Estimated by a model fitted to DFT

Crystal	Method	Remark	Interfacial work of separation [J/m²]
hexagonal Ti₃AlC₂ (0001)/cubic K₂O (111)	ML-estimated r2SCAN+rVV10	this method failed a lab check: work of separation	0.54
orthorhombic PtGe₂ (010)/cubic Ca (110)	ML-estimated r2SCAN+rVV10	-	2.63
tetragonal AgInSe₂ (101)/cubic NaF (100)	ML-estimated r2SCAN+rVV10	-	0.22
orthorhombic V₂C (010)/cubic TiRe (111)	ML-estimated r2SCAN+rVV10	-	5.86
cubic TbTe (100)/cubic RuTe₂ (100)	ML-estimated r2SCAN+rVV10	this method failed a lab check: work of separation	1.16
cubic CaF₂ (111)/trigonal ZrSe₂ (0001)	ML-estimated r2SCAN+rVV10	-	0.28
cubic NbO (100)/tetragonal Mo₂B (211)	ML-estimated r2SCAN+rVV10	-	4.46
Cr (110)/rhenium diboride-structured ReB₂ (11−20) interface	ML-estimated r2SCAN+rVV10	this method has passed no lab check, and failed one on pairs that react	4.88
cubic HfC (100)/orthorhombic LaInO₃ (001)	ML-estimated r2SCAN+rVV10	this method failed a lab check: work of separation	2.13
orthorhombic NiFe₂O₄ (100) [spinel (110)]/cubic SrF₂ (110)	ML-estimated r2SCAN+rVV10	-	1
cubic V₃Si (111)/cubic BaSe (100)	ML-estimated r2SCAN+rVV10	this method failed a lab check: work of separation	1.14
rhombohedral As (0001)/cubic KI (110)	ML-estimated r2SCAN+rVV10	this method failed a lab check: work of separation	0.22
hexagonal Lu (10-10)/cubic CoSi₂ (110)	ML-estimated r2SCAN+rVV10	-	3.68
tetragonal TaAs (001)/orthorhombic BiF₃ (010)	ML-estimated r2SCAN+rVV10	this method failed a lab check: work of separation	2.47
cubic YMg (110)/tetragonal Pt₃Ge (211)	ML-estimated r2SCAN+rVV10	-	4.12
tetragonal Zr₅Te₄ (100)/orthorhombic YSi (010)	ML-estimated r2SCAN+rVV10	-	0.83
cubic TiTc (100)/rhombohedral Y₂C (0001)	ML-estimated r2SCAN+rVV10	-	3.21
hexagonal NbGe₂ (0001)/tetragonal TiAl₃ (101)	ML-estimated r2SCAN+rVV10	-	3.28
rhombohedral Ti₂O₃ (0001)/tetragonal CuInS₂ (101)	ML-estimated r2SCAN+rVV10	this method failed a lab check: work of separation	1.8
cubic SrN₂O₆ (100)/tetragonal LiOH (001)	ML-estimated r2SCAN+rVV10	-	0.2
cubic TmTl (111)/cubic Na₂Se (111)	ML-estimated r2SCAN+rVV10	this method failed a lab check: work of separation	0.66
rhombohedral La₄Ti₃O₁₂ (01-12)/rhombohedral LaAlO₃ (10-11)	ML-estimated r2SCAN+rVV10	-	2.09
rhombohedral RbSmS₂ (0001)/orthorhombic CaBr₂ (100)	ML-estimated r2SCAN+rVV10	-	0.23
hexagonal Co (10-10)/tetragonal CuAlSe₂ (110)	ML-estimated r2SCAN+rVV10	this method failed a lab check: work of separation	1.67